These notes report only estimates from a machine-learned model of what the named methods would give, not calculations or measurements. Some random noise has been added.

Property: best-site segregation energy; system: Te on a host lattice site at the interface of ErS (relaxed from COD 1527342) on Si(111) (remark: an idealized interface); ML-predicted r2SCAN value: -2.1 eV.
In the case of an interstitial Ni atom at the TaN/Ge(001) interface (remark: an idealized interface), the solute segregation energy (energy with the dopant at its preferred interface site less that with it in the semiconductor) from ML-predicted r2SCAN is -1.7 eV.
For the segregation energy per atom (most stable interface position minus a position inside the semiconductor) for F at an interstitial site placed at the amorphous Lu0.8Nb0.2O1.7-on-Ge(001) interface (remark: an idealized interface; a learned potential made the glass), the ML-predicted r2SCAN value is -1.80 eV.
ML-predicted r2SCAN puts the interfacial segregation energy (energy at the preferred interface site, taking the semiconductor interior as zero) for one In atom in place of a host Si atom at the SiGe(001) face beneath a layer of Nb (remark: an idealized interface) at -1.49 eV.
The interfacial dopant segregation energy that ML-predicted r2SCAN assigns to a single Ge atom replacing Si sitting between the Cu (fcc) film and the Si(110) surface (remark: an idealized interface) is -0.3 eV.
Here the segregation energy (minimum dopant energy over interface sites minus its energy within the semiconductor) for an extra Co atom between lattice sites at the buried interface of LaGe-covered SiGe(110) (remark: an idealized interface) is given by ML-predicted r2SCAN as -1.3 eV.
The entry for the HfGe2/Si(001) interface with Mg substituting for Si (remark: an idealized interface) records the ML-predicted r2SCAN segregation energy as -2.46 eV.
The ML-predicted r2SCAN prediction for the interfacial segregation energy of Sn on the Ge sublattice sitting between the amorphous Ti0.8Zr0.2O2 film and the Ge(001) surface (remark: an idealized interface; a learned potential made the glass) is -0.54 eV.
In this work, the segregation energy (final minus initial energy as the dopant leaves the semiconductor interior for the best interface site) for interstitial Pt placed at the TaGe2-on-Si(001) interface (remark: an idealized interface) at the ML-predicted r2SCAN level is -2.57 eV.
The ML-predicted r2SCAN number for the best-site segregation energy (interface minus semiconductor interior) of Sb on the Si sublattice at the buried interface of amorphous Hf0.9Si0.1O1.45N0.36-covered SiGe(001) (remark: an idealized interface; a learned potential made the glass) is -0.2 eV.
We report the ML-predicted r2SCAN interfacial segregation energy (energy at the preferred interface site, taking the semiconductor interior as zero) for a single Sc interstitial at the junction of Hf5Si3 and Ge(110) (remark: an idealized interface) as -2.6 eV.
If you need the energy of segregation (dopant at the optimal interface site minus dopant in the semiconductor) for an interface between Y and Si(110) containing Cl at an interstitial site (remark: an idealized interface), ML-predicted r2SCAN gives -3.9 eV.
The segregation energy per atom (most stable interface position minus a position inside the semiconductor) obtained with ML-predicted r2SCAN for YNi on Si(001) with the P_Si substitutional defect at the interface (remark: an idealized interface) is about -0.8 eV.
The dopant segregation energy (positive if the dopant prefers the semiconductor interior to every interface site) for substitutional N at the interface of NiGe on Si(110) (remark: an idealized interface), according to ML-predicted r2SCAN, is -1.9 eV.
